Every entry in this file is a machine-learned estimate of what the listed functional would return, not a calculated or measured result. Some random noise has been added.

Estimated DFT (r2SCAN) puts the relaxed separation energy per unit area for a film of CuAu (101) on TaN (110) (rock salt type) with Al at 2.4 atoms per nm² at the interface (remark: not checked against measurements) at 2.2 J/m².
The estimated DFT (r2SCAN) value of the impurity-modified work of separation for rock salt-type KBr (110) coated with Be (0001), with an amount of S equivalent to 1/4 ML at the boundary (remark: not checked against measurements) is about 0.3 J/m².
We report the estimated DFT (r2SCAN) relaxed work of separation (impurity left on the energetically preferred surface) for the Fe (110)/ZrO₂ (001) (baddeleyite type) stack with Ti at a dose of 1.1e15 cm^-2 between the layers (remark: not checked against measurements) as 1.6 J/m².
In the estimated r²SCAN+rVV10 description of an overlayer of K (110) on calcium hexaboride-type LaB₆ (111) with Cr at 2.50 monolayer coverage at the buried interface (remark: this method has passed no lab check, and failed one on pairs that react), the interfacial work of separation is about 0.87 J/m².
For the relaxed film-substrate work of separation of the Cr (110)/antifluorite-type Na₂O (111) stack with 2.9 atoms of P per square nanometre between the layers (remark: this method failed a lab check: a work of adhesion's change between two substrates), estimated r²SCAN+rVV10 yields 1.0 J/m².
In estimated DFT (r2SCAN), the film-substrate work of separation (including relaxation, with the impurity remaining on the surface where it is more stable) associated with RuAl (110) on orthorhombic perovskite-type YAlO₃ (100) with Cr at 10.5 atoms per nm² between them (remark: not checked against measurements) is about 1.93 J/m².
We report the estimated DFT (r2SCAN) relaxed separation energy per unit area for Na (110) on B-ended aluminium diboride-type TiB₂ (0001) with a sheet density of 2.8e14 F atoms per cm² between them (remark: not checked against measurements) as 1.50 J/m².
Entry for Cu (111) in contact with In₂O₃ (011̄2) (corundum type) across an interface containing Mn at 10.2 atoms per nm² (remark: not checked against measurements): estimated DFT (r2SCAN) work of adhesion (energy per area to part the interface into relaxed surfaces, leaving the impurity where the energy is lower) = 1.81 J/m².
For Fe2P-type Pd₂Si (0001) coated with W (110), with a sheet density of 1.1e15 F atoms per cm² at the boundary (remark: this method has passed no lab check, and failed one on pairs that react), the film-substrate work of separation (including relaxation, with the impurity remaining on the surface where it is more stable) expected from estimated r²SCAN+rVV10 is 1.0 J/m².
This section concerns the Ru (0001)/matlockite-type BiOCl (001) interface with 1/2 ML of Mg (remark: this method failed a lab check: a work of adhesion's change between two substrates), whose relaxed work of separation (impurity left on the energetically preferred surface) in estimated r²SCAN+rVV10 is 1.07 J/m².
We consider the Rh (111)-on-rock salt-type VN (001) interface carrying 10.9 atoms of S per square nanometre (remark: not checked against measurements), for which the estimated DFT (r2SCAN) relaxed work of separation is about 0.47 J/m².
For Na (110)/ZrO₂ (101) (tetragonal zirconia type) with 3.5e14 F atoms per square centimetre between film and substrate (remark: not checked against measurements), the work of separation after relaxation expected from estimated DFT (r2SCAN) is 0.95 J/m².
What does estimated DFT (r2SCAN) give for the impurity-modified work of separation of an overlayer of In (101) on N-ended ε-Fe2N-type Ta₂N (1̄21̄1) with a sheet density of 1.4e15 H atoms per cm² at the buried interface (remark: not checked against measurements)? 0.4 J/m².
